Sn (100)/YB₆ (111) (calcium hexaboride structure)
functional: ML-r2SCAN+rVV10
remark: this method failed a lab check
work of separation: 0.94 J/m^2

CuIr₃Sn₄Sr₂ (P4̄m2, tetragonal)
functional: ML-r2SCAN
plasma energy: 3.94 eV

Fe (110) [Im3̄m] on a Ba₂ZrO₄ (001) [I4/mmm] substrate
functional: ML-r2SCAN+rVV10 with HSE06 band edges
remark: this method failed a lab check
n-type Schottky barrier: 0.89 eV

Hf₃InN₂ (P6₃/mmc, hexagonal), neutral vacant N site (Va(N)), N-rich conditions
functional: ML-r2SCAN
formation enthalpy: 3.74 eV